amorphous Al0.9Ta0.1O1.6 on GaAs | ML-r2SCAN with hybrid band edges, after melting in r2SCAN (remark: this method failed a lab check) | electron barrier height: 2.31 eV
a-Ga0.6In0.4O1.09N0.27/4H-SiC interface | ML-r2SCAN with hybrid band edges (remark: a learned potential made the glass; this method failed a lab check) | electron barrier height: -1.85 eV
amorphous HfMgO3 on Ge | ML-r2SCAN with hybrid band edges (remark: a learned potential made the glass; this method failed a lab check) | electron barrier height: 2.83 eV
a-Ga2Hf2O7/SiGe interface | ML-r2SCAN with hybrid band edges (remark: a learned potential made the glass; this method failed a lab check) | electron barrier height: 1.13 eV